This document contains no calculations or measurements, only machine-learned estimates of what each named method would give. Some random noise has been added.

Q: What is the ML-predicted r2SCAN interfacial work of separation (both surfaces relaxed, impurity retained by the one that binds it more strongly) for a film of Ag(001) on IrO2(100) (rutile structure) with Al impurities at 4.7e14 cm⁻² at the interface (remark: not checked against measurements)? A: about 1.1 J/m2.
What does ML-predicted r2SCAN give for the interfacial segregation energy (energy at the preferred interface site, taking the semiconductor interior as zero) of one N atom in place of a host Si atom at the junction of amorphous B0.9Hf0.1O1.55 and Si(001) (remark: an idealized interface; a learned potential made the glass)? about -1.14 eV.
The ML-predicted HSE06 functional places the binding energy (energy released when two neutral defects form a neutral pair) for zinc-blende ZnTe with Re at a site normally held by Zn sitting right next to an interstitial Ti atom at about 2.2 eV.
Within the ML-predicted r2SCAN approximation, the interface segregation energy (referenced to the dopant inside the semiconductor, negative if the best interface site attracts it) for substitutional Te on the Si site at the interface that Si(001) forms with VGe2 (CrSi2 type) (remark: an idealized interface) takes the value -1.9 eV.
Turning to an interstitial W atom paired with Te substituting for O at nearest-neighbour distance in α-Al2O3, the ML-predicted HSE06 binding energy (drop in energy from two distant neutral defects to one neutral pair) amounts to about 0.3 eV.
For the H_i defect and one Sc atom in place of a host Ge atom in adjacent positions in the SiGe lattice, the defect binding energy (pair and separate parts all uncharged, positive means bound) expected from ML-predicted HSE06 is about 1.7 eV.
In ML-predicted HSE06, the binding energy (cost of moving the two defects far apart, all species neutral) associated with the nearest-neighbour pair of an extra Cr atom between lattice sites and a single Se atom replacing O in CeO2 (Fm-3m) is 0.2 eV.
